| formula | space group | theory | plasmonic quality factor −ε_1/ε_2 at 633 nm |
|---|---|---|---|
| ScPdAgAu | I-4m2 | ML-DFT-r2SCAN | 0.05 |
| Sn2Ni2Ga | Immm | ML-DFT-r2SCAN | 0.22 |
| YGa3Ni2Pt5Rh3 | P2/m | ML-DFT-r2SCAN | 0.14 |
| BaSr2Mg2Tl2 | R-3m | ML-DFT-r2SCAN | 0.21 |
| Mg4TiIr5 | P4/mmm | ML-DFT-r2SCAN | 0.10 |
| Ba2Au7B | P-4m2 | ML-DFT-r2SCAN | 0.34 |
| Ba2Pt2Au | P4/mbm | ML-DFT-r2SCAN | 0.01 |
| ZrCuAg8P3 | R-3 | ML-DFT-r2SCAN | 0.05 |
| Cr6Au5Ge | Immm | ML-DFT-r2SCAN | 0.09 |
| YAlSb2 | P4/nmm | ML-DFT-r2SCAN | 0.02 |
| BaSrNiPd | Amm2 | ML-DFT-r2SCAN | 0.04 |
| Ca4AgPd2Au | Cm | ML-DFT-r2SCAN | 0.66 |
| Pr5OsTl2 | Pbam | ML-DFT-r2SCAN | 0.02 |
| Ca4Rh3Ag | P4/mmm | ML-DFT-r2SCAN | 1.04 |
| ZnGa4Al7 | P-3m1 | ML-DFT-r2SCAN | 2.64 |
| ScGe3Al2 | P4/mmm | ML-DFT-r2SCAN | 0.48 |
| Rh5Ge | C2/m | ML-DFT-r2SCAN | 0.67 |
| In3W4Mn4 | C2/m | ML-DFT-r2SCAN | 0.01 |
| Y2Zr3Rh3 | Cmm2 | ML-DFT-r2SCAN | 0.08 |
| Ag6Au2K | Immm | ML-DFT-r2SCAN | 1.93 |
| Mg7Ag5In | Imm2 | ML-DFT-r2SCAN | 1.54 |
| BaIrAuTe2 | P21/m | ML-r2SCAN+rVV10 | 0.00 |
| YZr2 | Cmcm | ML-DFT-r2SCAN | 0.08 |
| TiPbSb2 | R-3m | ML-DFT-r2SCAN | 0.05 |
| CuRhPd2 | R-3m | ML-DFT-r2SCAN | 0.83 |
| Sr3Ag3Ti8 | Immm | ML-DFT-r2SCAN | 0.15 |
| Pd4Mg3Al | P4/mmm | ML-DFT-r2SCAN | 1.53 |
| YHf4In15 | R3m | ML-DFT-r2SCAN | 0.17 |
| Al3InN | Pm-3m | ML-DFT-r2SCAN | 0.43 |
| Y3Rh2PtZn3 | P-62m | ML-DFT-r2SCAN | 0.23 |
| La2MgGa6 | P-3m1 | ML-DFT-r2SCAN | 0.14 |
| Ba2AgGa4In3 | P-4m2 | ML-DFT-r2SCAN | 0.10 |